Machine-learning estimates, not calculations

bixbyite In2O3, chlorine–arsenic complex (Cl_i–As_In) by surrogate HSE06 (remark: shallow levels aren't counted) → transition level (3+/1+) above Ev 1.67 eV
wurtzite GaN, copper–beryllium complex (Cu_i–Be_i) by ML-HSE06 (remark: shallow levels aren't counted) → transition level (3+/1+) above Ev 1.9 eV
baddeleyite (ZrO2), hydrogen–copper complex (H_i–Cu_i) by ML-predicted HSE06 (remark: shallow levels aren't counted) → triple donor level (3+/2+) above Ev 2.08 eV
zinc-blende InP in F-43m, Ti on In's site next to interstitial C by surrogate HSE06 (remark: shallow levels aren't counted) → double donor level (2+/1+) above Ev 0.15 eV
α-Al2O3, zirconium–tantalum complex (Zr_Al–Ta_Al) by ML-predicted HSE06 (remark: shallow levels aren't counted) → double donor level (2+/1+) above Ev 4.72 eV
α-quartz SiO2 in P3221, zirconium–copper complex (Zr_Si–Cu_Si) by estimated HSE06 (remark: shallow levels aren't counted) → triple acceptor level (2-/3-) above Ev 5.03 eV
CuAu-type In0.5Ga0.5As, hydrogen–hafnium complex (H_i–Hf_In), ordered alloy by ML-predicted HSE06 (remark: shallow levels aren't counted) → transition level (2+/0) above Ev 0.48 eV
tetragonal SrTiO3 in I4/mcm, scandium–lithium complex (Sc_Ti–Li_Sr) by ML-estimated HSE06 (remark: shallow levels aren't counted) → transition level (0/2-) above Ev 0.52 eV
wurtzite AlN in P63mc, K on Al's site next to O on N's site by ML-HSE06 (remark: shallow levels aren't counted) → donor level (1+/0) above Ev 1.09 eV
diamond (C), chlorine–oxygen complex (Cl_i–O_C) by surrogate HSE06 (remark: shallow levels aren't counted) → acceptor level (0/1-) above Ev 3.28 eV
rutile SnO2, zinc–scandium complex (Zn_Sn–Sc_Sn) by ML-predicted HSE06 (remark: shallow levels aren't counted) → donor level (1+/0) above Ev 0.4 eV
monoclinic HfO2, tin–nitrogen complex (Sn_Hf–N_O) by ML-estimated HSE06 (remark: shallow levels aren't counted) → transition level (4+/3+) above Ev 1.08 eV
wurtzite BeO in P63mc, Fe on Be's site next to interstitial F by ML-predicted HSE06 (remark: shallow levels aren't counted) → transition level (3-/5-) above Ev 9.12 eV
beta-Si3N4, vanadium interstitial adjacent to magnesium at the silicon position by ML-estimated HSE06 (remark: shallow levels aren't counted) → acceptor level (0/1-) above Ev 3.48 eV
β-Ga2O3 in C2/m, beryllium–tantalum complex (Be_i–Ta_Ga) by estimated HSE06 (remark: shallow levels aren't counted) → triple donor level (3+/2+) above Ev 2.9 eV
2H-WSe2, niobium–gallium complex (Nb_W–Ga_W) by ML-HSE06 (remark: shallow levels aren't counted) → double acceptor level (1-/2-) above Ev 0.69 eV
α-Ge, lithium–phosphorus complex (Li_i–P_Ge) by ML-predicted HSE06 (remark: shallow levels aren't counted) → transition level (2+/0) above Ev 0.55 eV
4H-SiC in P63mc, nitrogen–cobalt complex (N_i–Co_C) by ML-HSE06 (remark: shallow levels aren't counted) → donor level (1+/0) above Ev 1.15 eV
wurtzite ZnO, selenium–niobium complex (Se_O–Nb_Zn) by ML-predicted HSE06 (remark: shallow levels aren't counted) → triple donor level (3+/2+) above Ev 1.45 eV
InGaZnO4 in P2/m, titanium–indium complex (Ti_Zn–In_O), ordered alloy by surrogate HSE06 (remark: shallow levels aren't counted) → donor level (1+/0) above Ev 2.98 eV
h-BN in P63/mmc, As on N's site next to interstitial Na by ML-predicted HSE06 (remark: shallow levels aren't counted) → double donor level (2+/1+) above Ev 0.16 eV
rhombohedral perovskite LaAlO3, sodium–nitrogen complex (Na_La–N_O) by ML-estimated HSE06 (remark: shallow levels aren't counted) → transition level (4+/3+) above Ev 0.28 eV
hafnon (HfSiO4), tungsten–tellurium complex (W_Si–Te_O) by surrogate HSE06 (remark: shallow levels aren't counted) → acceptor level (0/1-) above Ev 5.78 eV
Si-I, lithium–sulfur complex (Li_i–S_Si) by ML-predicted HSE06 (remark: shallow levels aren't counted) → double donor level (2+/1+) above Ev 0.06 eV